These calculated values have been blurred a little, so none is exact.

When a magnesium atom occupying a silicon lattice site complexed with a carbon atom occupying a silicon lattice site (MgSi–CSi) in beta-Si3N4 (P6_3/m, hexagonal) is treated with approximate r²SCAN, the E(-/2-) - E_VBM is 1.57 eV.
For reference, the approximate r²SCAN E(2-/3-) - E_VBM for a missing nitrogen atom complexed with a silicon antisite on the nitrogen site (VN–SiN) in beta-Si3N4 is 4.73 eV.
Within the approximate HSE approximation, the metastable E_CBM - E(-/2-) for an oxygen atom occupying a phosphorus lattice site complexed with a cadmium atom occupying a gallium lattice site (OP–CdGa) in GaP takes the value about 0.52 eV.
According to approximate HSE, the metastable E_CBM - E(5-/6-) for a tungsten atom occupying a hafnium lattice site complexed with a silicon atom occupying a hafnium lattice site (WHf–SiHf) in ordered Hf0.5Zr0.5O2 (Pc, monoclinic, modeled as an ordered alloy) (remark: some electrons of Si_Hf–W_Hf(-6) may be the host's own; Si_Hf–W_Hf(-6) may not be converged; the host may rearrange around Si_Hf–W_Hf(-6)) equals 0.33 eV.
As for hydrogen in an interstitial position complexed with a nitrogen atom occupying a selenium lattice site (H_{i}–N_{Se}) in ZnSe, the binding energy Eb (neutral defects, isolated defects minus complex) with approximate HSE comes out at about 4.41 eV.
If approximate HSE is used for a fluorine atom occupying a nitrogen lattice site complexed with an arsenic atom occupying a nitrogen lattice site (FN–AsN) in GaN, the resulting binding energy Eb (neutral defects, isolated defects minus complex) is 1.82 eV.
